A fitted model's guesses for possibly hypothetical materials (not calculations).

Q: What does ML-r2SCAN with HSE06 band edges give for RhSn on ZnO(0001) (remark: this method failed a lab check)?
A: The Schottky barrier to the conduction band is -0.22 eV.

Q: What does ML-r2SCAN+rVV10 with HSE06 band edges give for ZnGa2O4(100) (Fd-3m) with a SrIn2P2(0001) (P6_3/mmc) overlayer?
A: The valence band discontinuity ΔEv (positive if higher in SrIn2P2) is 3.58 eV.

Task: estimate the ML-r2SCAN+rVV10 result for the (011) surface of BiSb3Te6 (Pmc21).
Answer: ionization energy 5.08 eV

Task: estimate the ML-HSE06+SOC result for the junction between Zn0.0625Cd0.9375Te and Hg0.375Cd0.625S0.6875Te0.3125 grown on CdTe(001) (remark: this method failed a lab check).
Answer: valence band discontinuity ΔEv (positive if higher in Zn0.0625Cd0.9375Te) 0.06 eV

Q: What does ML-r2SCAN give for a dilute Ni impurity in bcc tungsten?
A: The solution enthalpy referenced to the pure solute element is 1.28 eV.

Task: estimate the ML-r2SCAN+rVV10 result for a LaAgTl2(110) slab (I4/mmm).
Answer: E_vac − EF 3.67 eV

Q: What does ML-HSE06 give for a Ho substitutional on Sr in SrSnTeO6 (P312) (remark: further charges may be stable; 4f levels left out)?
A: The donor level (0/+) above Ev is 4.19 eV.

Q: What does ML-r2SCAN give for Ag2Al2GeO6 (C2/m)?
A: The valence-band hole effective mass is 1.57 mₑ.

Task: estimate the ML-r2SCAN+rVV10 result for amorphous IGTO (In:Ga:Sn = 49:33:18) (remark: a learned potential made the glass).
Answer: density 6.37 g/cm^3

Task: estimate the ML-r2SCAN result for Mg2CdZnO4 (Pmn2_1).
Answer: average linear thermal expansion coefficient at room temperature 4.6 10⁻⁶/K

Q: What does ML-r2SCAN give for HfTiSn3O10 (Cm)?
A: The CBM effective mass is 1.45 mₑ.

Q: What does ML-r2SCAN+rVV10 with HSE06 band edges give for monolayer PtTe2 on TaC(100) (remark: this method failed a lab check)?
A: The Schottky barrier to the conduction band is 0.53 eV.